Rough figures, taken from calculations and perturbed at random

Calculations on Pd on interstitial sites with charge 0 in BN (zinc-blende) with approximate r2SCAN yield an activation energy for migration (in all three dimensions) of 2.42 eV.

With approximate HSE06, we obtain for interstitial zirconium diffusion in Si3N4 (P63/m) (β-phase, charge +2, unpaired electrons: 2) a migration barrier (along [0 0 1]) of 0.45 eV.

With approximate HSE06, we obtain for the +2 state of vacancy-assisted S on O sites (with V_O) in LiTaO3 (R3c) (rhombohedral) (remark: The lowest form's or the saddle's largest moves, in the smaller cell and then in HSE06, add up to over 0.8 Å, so HSE06's value is less sure) an activation energy for migration (within the (0 0 1) plane) of 1.31 eV.

With approximate r2SCAN, we obtain for interstitial Ga [+1] in zircon, ZrSiO4 a migration energy (along [0 0 1]) of 0.08 eV.

With approximate r2SCAN, we obtain for the Mn_Co–V_Co complex in Co (P63/mmc) (hcp) a migration barrier (in all three dimensions) of 1.07 eV.

Calculations on N migration by the vacancy mechanism in SiC (P63mc) (4H, on C's site, paired with a vacancy of C, charge -1) with approximate HSE06 yield a migration energy (within the (0 0 1) plane) of 4.23 eV.

With approximate r2SCAN, we obtain for Zr on W moving with a neighbouring V_W in W (Im-3m) (bcc) a migration barrier (in all three dimensions) of 1.85 eV.

Calculations on Ge on the Ti site paired with a Ti vacancy carrying total charge -4 in TiO2 (rutile) with approximate r2SCAN yield a migration barrier (along [0 0 1]) of 1.56 eV.

With approximate HSE06, we obtain for Zn_int carrying total charge +2 in zinc-blende AlAs an energy barrier for diffusion (excluding formation) (in all three dimensions) of 0.29 eV.

Calculations on S_O + V_O complex carrying total charge +2 in ZnO (P63mc) (wurtzite) with approximate HSE06 yield a hopping barrier for long-range diffusion (within the (0 0 1) plane) of 1.86 eV.

Calculations on interstitial La diffusion in WSe2 (P63/mmc) (bulk 2H, charge +3) with approximate r2SCAN (remark: r2SCAN's barrier changed by -0.38 eV from the smaller supercell to the larger, so it may not be converged in the cell's size) yield a rate-limiting migration barrier (within the (0 0 1) plane) of 1.19 eV.

Calculations on Pt on interstitial sites carrying total charge 0 in GaSb (zinc-blende) with approximate HSE06 yield a kinetic barrier to long-range diffusion (in all three dimensions) of 0.45 eV.